Machine-learning estimates, not calculations

R-3m NaTlO2(10-14) deposited on P6_3mc GaN(10-10) by ML-predicted r²SCAN+rVV10 -> W_sep 1.41 J m⁻²
Cmc2_1 BaMgF4(010) deposited on P-43m Cu3TaTe4(100) by ML-predicted r²SCAN+rVV10 -> W_sep 0.41 J m⁻²
Fm-3m Co2MnSi(211) deposited on P6/mmm LaCu2(10-11) by ML-predicted r²SCAN+rVV10 -> W_sep 3.09 J m⁻²
Pm-3m TbZn(100) on Fm-3m BaO(100) by ML-predicted r²SCAN+rVV10 (remark: this method failed a lab check: work of separation) -> W_sep 1.19 J m⁻²
Fm-3m ThSe(100) deposited on I-42d AgAlSe2(110) by ML-predicted r²SCAN+rVV10 (remark: this method failed a lab check: work of separation) -> W_sep 0.97 J m⁻²
Pnma CaSnO3(001) deposited on P2_1/c Ca3WO6(010) by ML-predicted r²SCAN+rVV10 -> W_sep 2.64 J m⁻²
R-3c Ni3C(10-14) deposited on R-3m CaCN2(01-12) by ML-predicted r²SCAN+rVV10 (remark: this method failed a lab check: work of separation) -> W_sep 1.29 J m⁻²
I4/mmm Pt2Si(101) on R-3m Sr2NI(0001) by ML-predicted r²SCAN+rVV10 (remark: this method failed a lab check: work of separation) -> W_sep 0.45 J m⁻²
Fm-3m La(111) deposited on Fm-3m RbCl(100) by ML-predicted r²SCAN+rVV10 (remark: this method failed a lab check: work of separation) -> W_sep 0.35 J m⁻²
P6/mmm YbSi2(10-11) on I4/mmm Mn2Au(001) by ML-predicted r²SCAN+rVV10 -> W_sep 2.5 J m⁻²
Fd-3m LuRh2(110) deposited on R-3m B6P(10-11) by ML-predicted r²SCAN+rVV10 (remark: this method failed a lab check: work of separation) -> W_sep 4.57 J m⁻²
Sn(100) on MgF2(100) (rutile structure) by ML-predicted r²SCAN+rVV10 (remark: this method failed a lab check: a work of adhesion's change between two substrates) -> W_sep 0.27 J m⁻²
Fd-3m Bi2Ru2O7(100) deposited on P2_1/m TiS3(001) by ML-predicted r²SCAN+rVV10 (remark: this method failed a lab check: work of separation) -> W_sep 0.64 J m⁻²
I-42d SiO2(100) deposited on R-3m RbErO2(0001) by ML-predicted r²SCAN+rVV10 -> W_sep 0.62 J m⁻²
I4/mcm Mo5Si3(110) deposited on P6_3/mmc Ru(10-10) by ML-predicted r²SCAN+rVV10 -> W_sep 5.07 J m⁻²
Al3Sc(111)/LaInO3(001) by ML-predicted r²SCAN+rVV10 (remark: this method failed a lab check: a work of adhesion's change between two substrates) -> W_sep 2.16 J m⁻²
P6_3/mmc Ti(0001) deposited on I4/mmm Bi2O2Se(103) by ML-predicted r²SCAN+rVV10 (remark: this method failed a lab check: work of separation) -> W_sep 3.84 J m⁻²
Pm-3m MgAg(100) deposited on Pm-3m VTc(110) by ML-predicted r²SCAN+rVV10 -> W_sep 2.66 J m⁻²
Fm-3m Cu(100) deposited on I4/mmm Sm2O2Te(103) by ML-predicted r²SCAN+rVV10 (remark: this method failed a lab check: work of separation) -> W_sep 1.26 J m⁻²
Fm-3m ScSb(100) on Fm-3m SrF2(110) by ML-predicted r²SCAN+rVV10 (remark: this method failed a lab check: work of separation) -> W_sep 0.53 J m⁻²
P-6m2 NbN(10-10) deposited on P6_3/mmc C(0001) by ML-predicted r²SCAN+rVV10 -> W_sep 0.5 J m⁻²
P6_3/mmc Ti2AlN(0001) deposited on Pnnm NiSb2(010) by ML-predicted r²SCAN+rVV10 -> W_sep 2.99 J m⁻²
R-3m PdCoO2(0001) deposited on Pm-3n Nb3Ge(111) by ML-predicted r²SCAN+rVV10 -> W_sep 5.1 J m⁻²
P6_3/mmc Dy(0001) deposited on I4/mcm KN3(100) by ML-predicted r²SCAN+rVV10 (remark: this method failed a lab check: work of separation) -> W_sep 1.24 J m⁻²